These calculated values have been blurred a little, so none is exact

Crystal; Symmetry; Case; Functional; Remark; Binding energy of the complex ((V_Si-V_Si)⁻ formed from V_Si⁻ + V_Si⁰, positive = bound) [eV]
4H-SiC; P63mc; vacancy of Si next to a vacancy of Si; approximate DFT-HSE06; "v_Si–v_Si(-1) can rearrange into a lower defect; the host may rearrange around v_Si–v_Si(-1); v_Si can rearrange into a lower defect"; 0.02